Learned estimates of DFT results (not first-principles results)

When neutral Vac(Al) in tetragonal RhPdZrAl (No. 99) (Al-rich conditions) is calculated with ML-r2SCAN meta-GGA, the change in net magnetic moment is 0.00 μB. We ran ML-r2SCAN meta-GGA on a neutral Al vacancy in Y3Al5O12 (Ia-3d) (Al-rich) and found that its change in net magnetic moment is 0.99 μB. We ran ML-r2SCAN+rVV10 on a neutral F vacancy in ScGeSeF5 (Imma) (F-rich) and found that its change in net magnetic moment is 1.00 μB. We ran ML-r2SCAN+U on neutral Vac(Ge) in monoclinic ordered Ge6Te6.5S6.5 (No. 12) (Ge-rich conditions) and found that its change in net magnetic moment is 0.00 μB. When neutral Vac(Ti) in cubic TiMo7 (No. 229) (Ti-rich conditions) is calculated with ML-r2SCAN meta-GGA, the change in net magnetic moment is 0.00 μB. When a neutral Hf vacancy in Hf3O (R32) (Hf-rich) is calculated with ML-r2SCAN meta-GGA, the change in net magnetic moment is 0.00 μB. When neutral Vac(Ti) in tetragonal MnTi3 (No. 136) (Ti-rich conditions) is calculated with ML-r2SCAN meta-GGA, the change in net magnetic moment is 0.43 μB. When neutral Vac(N) in cubic Sc3ZnN (No. 221) (N-rich conditions) is calculated with ML-r2SCAN meta-GGA, the change in net magnetic moment is 0.00 μB. We ran ML-r2SCAN meta-GGA on neutral Vac(Fe) in monoclinic FeCr2Te4 (No. 12) (Fe-rich conditions) and found that its change in net magnetic moment is -2.77 μB. We ran ML-r2SCAN meta-GGA on neutral Vac(Cr) in orthorhombic Cr2MnFeAl2 (No. 25) (Cr-rich conditions) and found that its change in net magnetic moment is 3.23 μB. When a neutral La vacancy in La5Ni2Ga3 (Cmcm) (La-rich) is calculated with ML-r2SCAN meta-GGA, the change in net magnetic moment is 0.00 μB. We ran ML-r2SCAN meta-GGA on neutral Vac(La) in tetragonal LaFe2Ge2 (No. 139) (La-rich conditions) and found that its change in net magnetic moment is -0.52 μB. When neutral Vac(B) in monoclinic MnCu3B4 (No. 6) (B-rich conditions) is calculated with ML-r2SCAN meta-GGA, the change in net magnetic moment is 0.05 μB. When neutral Vac(Si) in hexagonal LaAuSi (No. 194) (Si-rich conditions) is calculated with ML-r2SCAN meta-GGA, the change in net magnetic moment is 0.00 μB. We ran ML-r2SCAN meta-GGA on neutral Vac(Al) in cubic NiAl2 (No. 225) (Al-rich conditions) and found that its change in net magnetic moment is 0.00 μB. We ran ML-r2SCAN meta-GGA on neutral Vac(Ta) in tetragonal TaPt9Sc2 (No. 123) (Ta-rich conditions) and found that its change in net magnetic moment is 0.01 μB. We ran ML-r2SCAN+rVV10 on neutral Vac(Ge) in trigonal La2Er2Ga3Ge4Pd3 (No. 156) (Ge-rich conditions) (remark: 4f moments left out) and found that its change in net magnetic moment is 0.00 μB. When neutral Vac(O) in rhombohedral MnSi(BO3)2 (No. 148) (O-rich conditions) is calculated with ML-r2SCAN meta-GGA, the change in net magnetic moment is -0.01 μB. We ran ML-r2SCAN meta-GGA on neutral Vac(Cu) in tetragonal Cu4Zn5 (No. 139) (Cu-rich conditions) and found that its change in net magnetic moment is 0.01 μB. When neutral Vac(Nb) in tetragonal Nb5Sb4 (No. 87) (Nb-rich conditions) is calculated with ML-r2SCAN+rVV10, the change in net magnetic moment is 0.00 μB. We ran ML-r2SCAN meta-GGA on neutral Vac(P) in cubic Na3TePO7 (No. 198) (P-rich conditions) and found that its change in net magnetic moment is 1.05 μB. When a neutral In vacancy in Zn14InGa3O20 (Cmc21) (In-rich) is calculated with ML-r2SCAN meta-GGA, the change in net magnetic moment is 1.82 μB. We ran ML-r2SCAN meta-GGA on neutral Vac(Cs) in triclinic Zr4Cs2H9 (No. 2) (Cs-rich conditions) and found that its change in net magnetic moment is 0.29 μB. We ran ML-r2SCAN meta-GGA on a neutral S vacancy in V5S4 (C2/m) (S-rich) and found that its change in net magnetic moment is 0.02 μB.